RuBa<sub>3</sub>P<sub>3</sub> (space group Cmce) by ML-r2SCAN => imaginary part of the interband dielectric function at 1.5 eV 8.9
Cu<sub>5</sub>Ba<sub>6</sub>P (space group Immm) by ML-r2SCAN => imaginary part of the interband dielectric function at 1.5 eV 8.2
V9Ga8Si6Ir4 (space group P1) by ML-r2SCAN => imaginary part of the interband dielectric function at 1.5 eV 26.9
Ta<sub>7</sub>B<sub>8</sub>S<sub>8</sub> (space group P3m1) by ML-r2SCAN => imaginary part of the interband dielectric function at 1.5 eV 8.7
PtZnFeAl (space group Pmmm) by ML-r2SCAN => imaginary part of the interband dielectric function at 1.5 eV 29.3
ZnMgY<sub>4</sub>Sc<sub>2</sub> (space group P2<sub>1</sub>3) by ML-r2SCAN => imaginary part of the interband dielectric function at 1.5 eV 22.3
Ca19Ag3P2Pd11 (space group P-31m) by ML-r2SCAN => imaginary part of the interband dielectric function at 1.5 eV 18.1
BaSr<sub>3</sub>B<sub>24</sub> (space group Cmmm) by ML-r2SCAN => imaginary part of the interband dielectric function at 1.5 eV 0.202
InZnAg<sub>2</sub> (space group P4mm) by ML-r2SCAN => imaginary part of the interband dielectric function at 1.5 eV 26.8
In<sub>9</sub>Cu<sub>11</sub> (space group P2/m) by ML-r2SCAN => imaginary part of the interband dielectric function at 1.5 eV 30.6
Zn<sub>2</sub>Ag<sub>4</sub>Sr (space group I4/mmm) by ML-r2SCAN => imaginary part of the interband dielectric function at 1.5 eV 25.7
Si5Rh13 (space group Cmmm) by ML-r2SCAN => imaginary part of the interband dielectric function at 1.5 eV 36.1
Zr<sub>3</sub>C<sub>2</sub>Po (space group P6<sub>3</sub>/mmc) by ML-r2SCAN => imaginary part of the interband dielectric function at 1.5 eV 23.4
TiNi4Si2 (space group P42/mnm) by ML-r2SCAN => imaginary part of the interband dielectric function at 1.5 eV 26.5
NbGeRhAl (space group I-4m2) by ML-r2SCAN => imaginary part of the interband dielectric function at 1.5 eV 23.4
Al<sub>4</sub>Co<sub>2</sub>FeMn (space group Imm2) by ML-r2SCAN => imaginary part of the interband dielectric function at 1.5 eV 23.8